formula & symmetry & case & theory & remark & result \\
\hline
a-In$_{0.41}$Si$_{0.31}$Sn$_{0.2}$Ga$_{0.08}$O$_{x}$ & - & - & ML-r2SCAN with HSE06's shift & a learned potential made the glass; this method failed a lab check & predicted Tauc band gap 3.1 eV \\
LiCuZnAl & R3m & - & ML-r²SCAN & - & enthalpy of formation -0.2 eV/atom \\
a-Si-Al-O-N (cation ratio Si:Al = 84:16, N/(N+O) = 0.37) & - & - & ML-HSE & a learned potential made the glass & predicted bandgap with tail states 4.7 eV \\
Al$_{2}$InGe$_{2}$Pt$_{10}$ & I4/mmm & - & ML-r²SCAN & - & enthalpy of formation -0.6 eV/atom \\
PtGe(101) (Pnma) on SrTiN$_{2}$(001) (P4/nmm) & - & - & ML-r2SCAN+rVV10 & this method failed a lab check & interfacial work of separation 1.5 J/m^2 \\
La$_{2}$AgF$_{8}$ & C2/m & - & ML-r²SCAN & - & average electron effective mass 12 m0 \\
ZrGe(010) (Pnma) on top of Na$_{2}$S$_{5}$(011) (Pnma) & - & - & ML-r2SCAN+rVV10 with HSE06 band edges & this method failed a lab check & barrier height Φ$_{Bn}$ 1.6 eV \\
Cs2NaSi6N9 & I-42d & (001) surface, from the bulk band edges & ML-r²SCAN & - & IP 2.9 eV \\
Sc$_{3}$Mn$_{2}$NiGe$_{3}$(107) & I4mm & - & ML-RPBE & - & DFT (RPBE) adsorption energy for C* 1.7 eV \\
Ag$_{2}$HgGeTe$_{2}$S$_{2}$ & C2 & point defect $\mathrm{In_{Ge}}$ & ML-r2SCAN+rVV10 with HSE06 band edges & further charges may be stable & (0/−) thermodynamic transition level above the valence band edge 0.0 eV \\
Cd2Co2IF15 & I4/mcm & at 300 K & ML-r²SCAN & - & isotope-pure lattice thermal conductivity (LTC) 1.2 W m-1 K-1 \\
β-(Al$_{0.125}$Ga$_{0.875}$)$_{2}$O$_{3}$/β-Al$_{0.25}$In$_{0.5}$Ga$_{1.25}$O$_{3}$ heterostructure on a (010) β-Al$_{0.5}$Ga$_{1.5}$O$_{3}$ substrate & - & - & an ML model of a dielectric-dependent hybrid with spin–orbit coupling & this method failed a lab check & band offset CBM(β-Al$_{0.25}$In$_{0.5}$Ga$_{1.25}$O$_{3}$) − CBM(β-Al$_{0.25}$Ga$_{1.75}$O$_{3}$) -0.6 eV \\